Si0.96875Ge0.03125/Si0.78125Ge0.1875Sn0.03125 (substrate: Si0.5Ge0.5(001)) / ML-HSE06 with spin–orbit coupling (remark: this method failed a lab check) / valence band discontinuity ΔEv (positive if higher in Si0.96875Ge0.03125): -0.10 eV
InP/Ge on AlAs(001) / ML-HSE06 with spin–orbit coupling (remark: this method failed a lab check) / valence band discontinuity ΔEv (positive if higher in InP): -0.83 eV
Si/GaAs (substrate: Si(001)) / ML-HSE06 with spin–orbit coupling (remark: this method failed a lab check) / valence band discontinuity ΔEv (positive if higher in Si): -0.51 eV
GaP/GaAs0.25P0.75 on In0.6875Ga0.3125As(001) / ML-HSE06 with spin–orbit coupling (remark: this method failed a lab check) / valence band discontinuity ΔEv (positive if higher in GaP): -0.05 eV
In0.1875Ga0.8125As/InAs (substrate: Ge(110)) / ML-HSE06 with spin–orbit coupling (remark: this method failed a lab check) / valence band discontinuity ΔEv (positive if higher in In0.1875Ga0.8125As): -0.32 eV
In0.0625Al0.9375As0.9375Sb0.0625/In0.25Al0.75As on Ge(110) / ML-HSE06 with spin–orbit coupling (remark: this method failed a lab check) / valence band discontinuity ΔEv (positive if higher in In0.0625Al0.9375As0.9375Sb0.0625): -0.02 eV
In0.625Al0.375As0.6875P0.3125/In0.9375Al0.0625P (substrate: InP(001)) / ML-HSE06 with spin–orbit coupling (remark: this method failed a lab check) / valence band discontinuity ΔEv (positive if higher in In0.625Al0.375As0.6875P0.3125): 0.17 eV
In0.5625Al0.4375As0.75Sb0.25/In0.375Ga0.625As0.8125Sb0.1875 (substrate: InP(110)) / ML-HSE06 with spin–orbit coupling (remark: this method failed a lab check) / valence band discontinuity ΔEv (positive if higher in In0.5625Al0.4375As0.75Sb0.25): -0.05 eV
InAs/Al0.0625Ga0.9375As (substrate: GaSb(001)) / ML-HSE06 with spin–orbit coupling (remark: this method failed a lab check) / valence band discontinuity ΔEv (positive if higher in InAs): -0.29 eV
AlP/Al0.8125Ga0.1875Sb (substrate: InAs0.5P0.5(001)) / ML-HSE06 with spin–orbit coupling (remark: this method failed a lab check) / valence band discontinuity ΔEv (positive if higher in AlP): -0.92 eV
InAs/CdS0.5Se0.5 (substrate: InP(110)) / ML-HSE06 with spin–orbit coupling (remark: this method failed a lab check) / valence band discontinuity ΔEv (positive if higher in InAs): 1.18 eV
AlAs0.1875Sb0.8125/Al0.6875Ga0.3125Sb (substrate: GaSb(001)) / ML-HSE06 with spin–orbit coupling (remark: this method failed a lab check) / valence band discontinuity ΔEv (positive if higher in AlAs0.1875Sb0.8125): -0.24 eV
GaAs0.6875Sb0.3125/AlAs0.6875P0.3125 on GaAs(001) / ML-HSE06 with spin–orbit coupling (remark: this method failed a lab check) / valence band discontinuity ΔEv (positive if higher in GaAs0.6875Sb0.3125): 1.18 eV
Al0.6875In0.3125As/InP (substrate: GaSb(001)) / ML-HSE06 with spin–orbit coupling (remark: this method failed a lab check) / valence band discontinuity ΔEv (positive if higher in Al0.6875In0.3125As): 0.14 eV
In0.875Ga0.125As0.4375P0.5625/In0.625Ga0.375As (substrate: InP(001)) / ML-HSE06 with spin–orbit coupling (remark: this method failed a lab check) / valence band discontinuity ΔEv (positive if higher in In0.875Ga0.125As0.4375P0.5625): -0.23 eV
InP0.5625Sb0.4375/In0.3125Al0.6875As0.125Sb0.875 on GaSb(001) / ML-HSE06 with spin–orbit coupling (remark: this method failed a lab check) / valence band discontinuity ΔEv (positive if higher in InP0.5625Sb0.4375): -0.12 eV
Al0.375Ga0.625Sb/In0.6875Ga0.3125As0.8125Sb0.1875 (substrate: AlSb(001)) / ML-HSE06 with spin–orbit coupling (remark: this method failed a lab check) / valence band discontinuity ΔEv (positive if higher in Al0.375Ga0.625Sb): 0.15 eV
Al0.375Ga0.625P/In0.0625Al0.9375P (substrate: InP(110)) / ML-HSE06 with spin–orbit coupling (remark: this method failed a lab check) / valence band discontinuity ΔEv (positive if higher in Al0.375Ga0.625P): 0.32 eV
In0.875Al0.125P/InAs0.5625P0.4375 (substrate: GaAs(001)) / ML-HSE06 with spin–orbit coupling (remark: this method failed a lab check) / valence band discontinuity ΔEv (positive if higher in In0.875Al0.125P): -0.50 eV
In0.625Ga0.375As0.875Sb0.125/AlAs (substrate: GaAs(001)) / ML-HSE06 with spin–orbit coupling (remark: this method failed a lab check) / valence band discontinuity ΔEv (positive if higher in In0.625Ga0.375As0.875Sb0.125): 1.00 eV
In0.5Ga0.5As0.8125P0.1875/InAs0.6875P0.3125 on In0.375Al0.625As(001) / ML-HSE06 with spin–orbit coupling (remark: this method failed a lab check) / valence band discontinuity ΔEv (positive if higher in In0.5Ga0.5As0.8125P0.1875): -0.10 eV
Al0.875Ga0.125Sb/In0.3125Al0.5625Ga0.125Sb (substrate: InP(001)) / ML-HSE06 with spin–orbit coupling (remark: this method failed a lab check) / valence band discontinuity ΔEv (positive if higher in Al0.875Ga0.125Sb): -0.24 eV
InAs0.3125P0.6875/In0.875Ga0.125P (substrate: InP(001)) / ML-HSE06 with spin–orbit coupling (remark: this method failed a lab check) / valence band discontinuity ΔEv (positive if higher in InAs0.3125P0.6875): 0.17 eV
ZnS0.25Se0.4375Te0.3125/In0.3125Al0.6875As0.8125Sb0.1875 (substrate: GaAs(001)) / ML-HSE06 with spin–orbit coupling (remark: this method failed a lab check) / valence band discontinuity ΔEv (positive if higher in ZnS0.25Se0.4375Te0.3125): -0.60 eV